Estimates for ideal, clean interfaces

formula  method  remark  W_sep [J/m2]
tungsten disulfide (0001) (P63/mmc) covered by copper scandium oxide (10-10) (P63/mmc)  ML-estimated r²SCAN+rVV10  -  0.29
Pm-3n V3Sb(110) on R-3c InBO3(10-11)  ML-estimated r²SCAN+rVV10  this method failed a lab check: work of separation  2.84
tantalum nitride (10-10) (P-62m) covered by iron monostannide (10-10) (P6/mmm)  ML-estimated r²SCAN+rVV10  -  2.9
NbRh3(100) (Pm-3m) covered by HfMo2(110) (Fd-3m)  ML-estimated r²SCAN+rVV10  -  5.03
Ba3As2O8(01-12) (R-3m) covered by LaPt2(110) (Fd-3m)  ML-estimated r²SCAN+rVV10  this method failed a lab check: work of separation  1.3
Co2MnSi(111) (Fm-3m) covered by palladium(100) (Fm-3m)  ML-estimated r²SCAN+rVV10  -  4.36
indium monoselenide (0001) (R3m) covered by lanthanum fluorosulfide (001) (P4/nmm)  ML-estimated r²SCAN+rVV10  -  0.23
silver sulfate (001) (Fddd) covered by lead(111) (Fm-3m)  ML-estimated r²SCAN+rVV10  this method failed a lab check: work of separation  0.76
hafnium monosilicide (110) (Pnma) covered by YbIn(110) (Pm-3m)  ML-estimated r²SCAN+rVV10  -  2.1
SiC2N4(111) (Pn-3m) covered by YIr2(111) (Fd-3m)  ML-estimated r²SCAN+rVV10  this method failed a lab check: work of separation  1.96
praseodymium hexaboride (111) (Pm-3m) covered by platinum(100) (Fm-3m)  ML-estimated r²SCAN+rVV10  -  3.44
Rh(001) on MoC(10−11) (tungsten carbide structure)  ML-estimated r²SCAN+rVV10  this method has passed no lab check, and failed one on pairs that react  5.21
film of silver(111) on Re-terminated rhenium diboride (0001)  ML-estimated r²SCAN+rVV10  this method has passed no lab check, and failed one on pairs that react  2.98
SrTl(110) (Pm-3m) covered by Pd20Te7(01-12) (R-3)  ML-estimated r²SCAN+rVV10  -  1.95
aluminum arsenate (01-12) (P3121) covered by Mo3Ga(110) (Pm-3n)  ML-estimated r²SCAN+rVV10  this method failed a lab check: work of separation  2.64
P-6m2 WC(10-11) on P63/mmc C(0001)  ML-estimated r²SCAN+rVV10  -  1.2
tungsten mononitride (10-10) (P-6m2) covered by YCu5(11-21) (P6/mmm)  ML-estimated r²SCAN+rVV10  -  2.43
copper gallium sulfide (110) (I-42d) covered by Hf5Te4(100) (I4/m)  ML-estimated r²SCAN+rVV10  this method failed a lab check: work of separation  1.06
LuRh2(100) (Fd-3m) covered by dimolybdenum nitride (001) (I41/amd)  ML-estimated r²SCAN+rVV10  -  3.13
Pbam Ru5Si3(010) on Pnma PdSi(101)  ML-estimated r²SCAN+rVV10  -  3.33
Fd-3m HfMo2(111) on I41/amd Sn(101)  ML-estimated r²SCAN+rVV10  -  3.67
CaAg(111) (Cmcm) covered by aluminum(111) (Fm-3m)  ML-estimated r²SCAN+rVV10  -  1.6
copper antimony disulfide (001) (Pnma) covered by silver zinc tin sulfide (110) (I-42m)  ML-estimated r²SCAN+rVV10  -  0.64
lanthanum bismuthide (100) (Fm-3m) covered by NbIr(100) (P4/mmm)  ML-estimated r²SCAN+rVV10  -  2.55
boron arsenide (111)B (F-43m) covered by palladium monosilicide (011) (Pnma)  ML-estimated r²SCAN+rVV10  this method failed a lab check: work of separation  2.24
film of strontium(111) on B-terminated molybdenum diboride (0001)  ML-estimated r²SCAN+rVV10  this method has passed no lab check, and failed one on pairs that react  2.92
CaAg(001) (Cmcm) covered by Nb3Si2(111) (P4/mbm)  ML-estimated r²SCAN+rVV10  -  2.04
yttrium monosilicide (111) (Cmcm) covered by PrCd(110) (Pm-3m)  ML-estimated r²SCAN+rVV10  -  1.88
gadolinium niobate (010) (C2/c) covered by TiRu(111) (Pm-3m)  ML-estimated r²SCAN+rVV10  this method failed a lab check: work of separation  1.87
scandium disilicate (110) (C2/m) covered by silicon ditelluride (0001) (P-3m1)  ML-estimated r²SCAN+rVV10  this method failed a lab check: work of separation  0.29
P21/m HfTe3(001) on Fm-3m LaMg3(100)  ML-estimated r²SCAN+rVV10  -  1.69
LaZn5(0001) (P6/mmm) covered by tantalum(110) (Im-3m)  ML-estimated r²SCAN+rVV10  -  3.72